Estimated by a model fitted to DFT

Within surrogate HSE06, the Nb_Hf-Co_i complex in monoclinic HfO2 in P21/c (remark: shallow levels aren't counted) is found to have a -2/-3 thermodynamic level below the CBM of 0 eV.
The Te_Ge-C_i pair in germanium was studied in ML-estimated HSE06, where its binding energy of the +1 complex equals 0.93 eV.
The Sn_Ga-Zr_Ga complex in zinc-blende GaP in F-43m was studied in ML-estimated HSE06, where its energy lowering upon pairing, Sn_Ga(+1) + Zr_Ga(+1) → Sn_Ga–Zr_Ga(+2) equals -0.28 eV.
A Nb atom occupying an Al site paired with an O vacancy in θ-Al2O3 in C2/m was studied in estimated HSE06 (remark: shallow levels aren't counted), where its (-1/-2) level measured from the valence band maximum equals 6.42 eV.